{"formula": "a-Ca₀.₆Zr₀.₄O₁.₄ on GaSb", "xc": "ML-r²SCAN with hybrid band edges", "remark": "a learned potential made the glass; this method failed a lab check", "ΔEc (Ca₀.₆Zr₀.₄O₁.₄ relative to GaSb) [eV]": 2.1}
{"formula": "amorphous In0.7Si0.3O1.65 on monolayer WS2", "xc": "ML-r²SCAN with hybrid band edges", "remark": "a learned potential made the glass; this method failed a lab check", "ΔEc (In₀.₇Si₀.₃O₁.₆₅ relative to WS₂) [eV]": -0.6}
{"formula": "amorphous Ta0.9Sr0.1O1.71N0.43 on 4H-SiC", "xc": "ML-r²SCAN with hybrid band edges", "remark": "a learned potential made the glass; this method failed a lab check", "ΔEc (Ta₀.₉Sr₀.₁O₁.₇₁N₀.₄₃ relative to 4H-SiC) [eV]": -0.1}
{"formula": "a-Sb₀.₆P₀.₄O₁.₉ on single-layer MoSe₂", "xc": "ML-r²SCAN with hybrid band edges", "remark": "a learned potential made the glass; this method failed a lab check", "ΔEc (Sb₀.₆P₀.₄O₁.₉ relative to MoSe₂) [eV]": 1.1}
{"formula": "a-Sr₂Lu₂O₅ on single-layer MoS₂", "xc": "ML-r²SCAN with hybrid band edges", "remark": "a learned potential made the glass; this method failed a lab check", "ΔEc (Sr₂Lu₂O₅ relative to MoS₂) [eV]": 3.3}
{"formula": "a-Lu₂O₃ on single-layer WS₂", "xc": "ML-r²SCAN with hybrid band edges", "remark": "a learned potential made the glass; this method failed a lab check", "ΔEc (Lu₂O₃ relative to WS₂) [eV]": 2.8}
{"formula": "amorphous Al0.5Si0.5O1.07N0.46 on GaN", "xc": "ML-r²SCAN with hybrid band edges", "remark": "a learned potential made the glass; this method failed a lab check", "ΔEc (Al₀.₅Si₀.₅O₁.₀₇N₀.₄₆ relative to GaN) [eV]": 2.9}
{"formula": "amorphous Al0.6Hf0.4O1.03N0.44 on 4H-SiC", "xc": "ML-r²SCAN with hybrid band edges", "remark": "a learned potential made the glass; this method failed a lab check", "ΔEc (Al₀.₆Hf₀.₄O₁.₀₃N₀.₄₄ relative to 4H-SiC) [eV]": 0.6}